Approximate values from a learned model for real and hypothetical materials.

ordered K₁.₅Rb₀.₅Se [R3̄c, rhombohedral]
functional: ML-hybrid DFT (HSE06)
predicted energy band gap: 2.8 eV

glassy WO₃–SiO₂–ZrO₂ (51 mol% WO₃, 30 mol% SiO₂, 19 mol% ZrO₂)
functional: ML-r2SCAN+rVV10
remark: a learned potential made the glass
elastic modulus (E): 46 GPa

CdS₀.₂₅Se₀.₅₆₂₅Te₀.₁₈₇₅–In₀.₃₁₂₅Al₀.₆₈₇₅As₀.₁₂₅P₀.₈₇₅ heterointerface, strained to GaSb (001)
functional: ML-HSE06+SOC
remark: this method failed a lab check
ΔEc (second layer relative to the first layer): 0.5 eV

indium [I4₁/amd, tetragonal], dilute Au impurity
functional: ML-DFT (r2SCAN)
solution enthalpy referenced to the pure solute element: 0.0 eV

Ba₃BiPd₂O₉ (barium bismuth palladium oxide) [C2/c, monoclinic]
functional: ML-DFT (r2SCAN)
predicted energy band gap: 0.0 eV

monolayer MoTe2 on Sn(101)
functional: ML-r2SCAN+rVV10
work of adhesion W_adh for rigid separation: 0.4 J/m^2

Cmc21 Mg2PN3(100) on P-62m CaP(10-10)
functional: ML-r2SCAN+rVV10 with HSE06 band edges
ΔEv (film relative to the substrate): -1.7 eV

Zr₁₂Si₅Br₁₉Cl₁₄(101̄) surface [P2₁/c, monoclinic]
functional: ML-r2SCAN+rVV10
surface formation energy: 0.2 J/m^2

barium metatantalate [P2₁/c, monoclinic], Oᵢ, in the growth that favours it most
functional: ML-r2SCAN with HSE06 band edges
remark: further charges may be stable
E_form (EF at midgap): 2.1 eV

amorphous Ti38B42W20
functional: ML-DFT (r2SCAN)
remark: a learned potential made the glass
energy of formation: -0.3 eV per atom

aluminum oxide [R3̄c, rhombohedral], Nb_Al
functional: ML-PBE0
remark: further charges may be stable
(+/0) defect level above the top of the valence band: 4.8 eV

La₃Te₄ (lanthanum telluride) [Cm, monoclinic], (010) facet
functional: ML-r2SCAN+rVV10
surface formation energy: 0.7 J/m^2

Ba4SeO3 [Pbam]
functional: ML-r2SCAN+rVV10
electron effective mass: 0.6 m_0

orthorhombic SrN₆(001) on top of cubic ZrO₂(111)
functional: ML-r2SCAN+rVV10
remark: this method failed a lab check
work of separation W_sep: 0.8 J/m^2

melt-quenched amorphous Co₃₉Hf₂₉W₂₃Zr₉ (at.%)
functional: ML-DFT (r2SCAN)
remark: a learned potential made the glass
density: 13.2 g/cm^3

Si2CS2 [I-4m2], (105) surface
functional: ML-DFT (r2SCAN)
surface formation energy: 1.1 J/m^2

glassy La₂O₃–GeO₂–P₂O₅ (46.7 mol% La₂O₃, 36.1 mol% GeO₂, 17.2 mol% P₂O₅)
functional: ML-r2SCAN+rVV10
remark: a learned potential made the glass
energy of formation: -3.1 eV per atom

Pm-3m BaZrO3(110) on P-4m2 InGaSb2(100) [zincblende (110)]
functional: ML-r2SCAN+rVV10 with HSE06 band edges
ΔEv (film relative to the substrate): -3.6 eV

BaSr₁₄Zr intermetallic [Amm2, orthorhombic]
functional: ML-DFT (r2SCAN)
ωp: 1.3 eV

Cs₃InAs₂ (cesium indium arsenide) [Ibam, orthorhombic]
functional: ML-HSE06 with spin-orbit coupling
predicted energy band gap: 1.0 eV

glassy Ta₂₆Ge₉Te₄₂Se₂₃ (at.%)
functional: ML-r2SCAN+rVV10
remark: a learned potential made the glass
elastic modulus (E): 32 GPa

Ce₂SrAlSe (cerium strontium aluminum selenide) [Imm2, orthorhombic]
functional: ML-DFT (r2SCAN)
modulus of elasticity in shear: 25 GPa

AlBO₃–ML MoS₂ interface
functional: ML-r2SCAN with hybrid band edges
remark: a learned potential made the glass; this method failed a lab check
electron injection barrier: 2.8 eV

C₁₂H₁₉NO₂ [Cc, monoclinic]
functional: ML-r2SCAN+rVV10
valence-band hole effective mass: 12 m_0

GeSeS [I2₁2₁2₁, orthorhombic]
functional: ML-r2SCANh
ε∞: 5.7

La₂CuS (lanthanum copper sulfide) [Cmcm, orthorhombic]
functional: ML-DFT (r2SCAN)
ωp: 3.0 eV

Cu₅Ni₉S₃ (copper nickel sulfide) [C2/c, monoclinic], (131) facet
functional: ML-RPBE
RPBE ΔE_ads(*O): 0.5 eV

beta-copper pyroarsenate
functional: ML-TASK
predicted energy band gap: 1.6 eV

TlSrSb3Ge2O13 [P-31m], temperature: 300
functional: ML-r2SCAN+rVV10
Tr(κL)/3 of the isotopically pure material at 300 K (BTE, r2SCAN functional): 7 W/(m·K)

Ca3(P2S7)2 [P1]
functional: ML-r2SCAN+U
electron effective mass: 3 m_0

Ni2BeAl [P4/mmm], Be and Al on each other's sites, charge: 0
functional: ML-DFT (r2SCAN)
energy required to interchange two atoms on nearby lattice sites: 0.5 eV

SnPbI2Br4 [P1]
functional: ML-r2SCAN+rVV10
valence-band hole effective mass: 1.9 m_0